Estimates, from a fitted model

Table. ML-estimated temperature of fusion [kelvins].
YH2Br: 1158
CoK2Si2O6: 1392
Au4CdLu: 1363
Ga2CaBr8: 518
NbBa2Li3N4: 1450
Rb3PrI6: 882
In2Zn2Ni3: 1144
BiCuCs2Se6 (No. 163): 831
Tl3PrF6: 865
Zr3Si4C: 2057
Tb26In9Pt8: 1569
ErCoCr4: 1635
AgHoEuSe3: 1492
SmK3F6: 1286
BiK9Te6 (No. 87): 1049
Fe2Rb3Br9: 766